Approximate values: calculated results with some random noise added.

For Mo0.25W0.75S2 on WS2, the approximate r²SCAN+rVV10 with HSE06 band edges band offset CBM(Mo0.25W0.75S2) − CBM(WS2) is 0.2 eV.
The approximate r²SCAN+rVV10 with HSE06 band edges band offset CBM(MoTeS) − CBM(Mo0.75W0.25Te2) for a bilayer with MoTeS on top of W0.25Mo0.75Te2 is about -0.63 eV.
Approximate r²SCAN+rVV10 with HSE06 band edges predicts the band offset CBM(Mo0.5W0.5Te2) − CBM(HfS2) for a bilayer with W0.5Mo0.5Te2 on top of HfS2 (remark: unreliable, as it has next to no gap) to be about 1.78 eV.
For a bilayer with AlOCl on top of W0.25Mo0.75S2, the approximate r²SCAN+rVV10 with HSE06 band edges band offset CBM(AlOCl) − CBM(Mo0.75W0.25S2) is about 2.85 eV.
Question: For PtSe2 on MoTe2, what is the band offset CBM(PtSe2) − CBM(MoTe2) in approximate r²SCAN+rVV10 with HSE06 band edges? Answer: about -0.2 eV.
Density functional theory with approximate r²SCAN+rVV10 with HSE06 band edges puts the band offset CBM(Mo0.5W0.5S2) − CBM(MoS2) for a bilayer with W0.5Mo0.5S2 on top of MoS2 at 0.1 eV.
For MoSi2N4 on PbFI, the approximate r²SCAN+rVV10 with HSE06 band edges band offset CBM(MoSi2N4) − CBM(PbFI) is about 0.94 eV.
In this work, the band offset CBM(ZrS3) − CBM(SnS2) for a bilayer with ZrS3 on top of SnS2 at the approximate r²SCAN+rVV10 with HSE06 band edges level is about -0.13 eV.
Note on a bilayer with GaS on top of WSi2N4: band offset CBM(GaS) − CBM(WSi2N4) with approximate r²SCAN+rVV10 with HSE06 band edges is about -0.56 eV.
